| compound | space group | theory | result |
|---|---|---|---|
| hexagonal Nb₃YO₆ | P-62m, No. 189 | ML-HSE | ε_inf 8.0 |
| orthorhombic UK₂F₆ | Cmcm, No. 63 | ML-HSE | ε_inf 2.23 |
| orthorhombic ZrHoAgS₄ | Imma, No. 74 | ML-r²SCAN | ε_inf 7.38 |
| BNbO4 | C2/m | ML-HSE | ε_inf 4.08 |
| cubic SnAmRa₂O₆ | Fm-3m, No. 225 | ML-HSE | ε_inf 4.60 |
| Y3Cu3Sb4 | I-43d | ML-r²SCAN | ε_elec from r2SCAN 23.8 |
| tetragonal PtMgTeO₆ | P4₂nm, No. 102 | ML-HSE | ε_inf 4.82 |
| tetragonal SrRaCl₄ | P4/mmm, No. 123 | ML-r2SCAN and r2SCAN+rVV10 | ε_inf 2.85 |
| trigonal AlMnLiF₆ | P-31c, No. 163 | ML-HSE | ε_inf 2.05 |
| monoclinic AgBaB₃Se₆ | Cc, No. 9 | ML-r²SCAN | ε_inf 5.19 |
| monoclinic CdBi₂O₄ | C2/m, No. 12 | ML-r²SCAN | ε_elec from r2SCAN 5.39 |
| AlB3C3 | R-3c | ML-r²SCAN | ε_inf 8.3 |
| Ni2IF3 | C2221 | ML-HSE | ε_inf 3.37 |
| SrVInNiO5 | I4/mmm | ML-r2SCAN and HSE06 | ε_inf 4.69 |
| Ca4Al4SnAs2Se4 | R-3 | ML-r2SCAN and r2SCAN+rVV10 | ε_inf 7.89 |
| cubic MgAg₂I₄ | Fd-3m, No. 227 | ML-r²SCAN | ε_elec from r2SCAN 4.43 |
| tetragonal HfGaScO₅ | I4/mmm, No. 139 | ML-r²SCAN | ε_inf 3.97 |
| In11VW12O48 | Cmmm | ML-r2SCAN+U and HSE06 | ε_inf 5.00 |
| orthorhombic DySeO₃Cl | Pnma, No. 62 | ML-r²SCAN | ε_inf 3.14 |
| Ca3MnS4 | C2/m | ML-r2SCAN+U and HSE06 | ε_inf 4.95 |
| triclinic HfPtCa₂Si₂O₁₀ | P-1, No. 2 | ML-r²SCAN | ε_elec from r2SCAN 3.93 |
| RbNaSe2O7 | P-1 | ML-r²SCAN | ε_elec from r2SCAN 2.46 |
| monoclinic In₂Li₅Na₅O₈ | C2/m, No. 12 | ML-r²SCAN | ε_inf 3.14 |
| monoclinic YRb₂SbS₄ | Cc, No. 9 | ML-r2SCAN and r2SCAN+rVV10 | ε_inf 5.18 |
| monoclinic NbLi₅Te₅ | C2/m, No. 12 | ML-HSE | ε_inf 12.1 |
| CuScO2 | R-3m | ML-r²SCAN | ε_inf 5.52 |
| NaAlB14 | Imma | ML-r²SCAN | ε_inf 8.1 |
| orthorhombic Cd₃SSe₂ | Fdd2, No. 43 | ML-r²SCAN | ε_elec from r2SCAN 6.24 |
| monoclinic KN₂H₆I | C2/c, No. 15 | ML-HSE | ε_inf 2.62 |
| NdB2O4Br | P-1 | ML-HSE | ε_inf 3.20 |
| tetragonal AuZnCuI₄ | I-4, No. 82 | ML-HSE | ε_inf 5.01 |
| monoclinic V₂CdCs₂O₆Br₂ | Cm, No. 8 | ML-HSE | ε_inf 3.09 |